Q: What does ML-r2SCAN+rVV10 give for CsY2CuTeSe3 (#63)?
A: The shear modulus is 26.4 GPa.

Task: estimate the ML-r²SCAN result for CaMg5Sc4Cu5Rh2 (#44).
Answer: shear modulus 30.2 GPa

Q: What does ML-r²SCAN give for Ba2BiInS5 (#36)?
A: The shear modulus is 22.2 GPa.

Q: What does ML-r²SCAN give for La3Al7GaAg2 (#63)?
A: The shear modulus is 47.8 GPa.

Task: estimate the ML-r²SCAN result for Th21Ta2Cd4Ga5Ge10 (#25).
Answer: shear modulus 41.2 GPa

Task: estimate the ML-r²SCAN result for BaHfGe (P4/nmm).
Answer: shear modulus 19.1 GPa

Task: estimate the ML-r2SCAN+U result for Mo3O8 (#11).
Answer: shear modulus 46.2 GPa

Q: What does ML-r2SCAN+U+rVV10 give for Ga2VCl8 (#15)?
A: The shear modulus is 7.8 GPa.

Q: What does ML-r²SCAN give for Zr3Pt2Ga4 (#12)?
A: The shear modulus is 72 GPa.

Q: What does ML-r²SCAN give for NaPd2Si2 (I4/mmm)?
A: The shear modulus is 30.7 GPa.

Task: estimate the ML-r²SCAN result for Ca4Ag2PdIn (#166).
Answer: shear modulus 19.1 GPa

Task: estimate the ML-r²SCAN result for NaSm3SiS7 (P63).
Answer: shear modulus 37.7 GPa

Task: estimate the ML-r²SCAN result for BaHfWO6 (#6).
Answer: shear modulus 48.5 GPa

Q: What does ML-r2SCAN+rVV10 give for Na3SnLa2 (#123)?
A: The shear modulus is 13.0 GPa.

Q: What does ML-r²SCAN give for GdPaO4 (R-3m)?
A: The shear modulus is 89 GPa.

Task: estimate the ML-r2SCAN+U result for La2HoMoO6 (#14).
Answer: shear modulus 64 GPa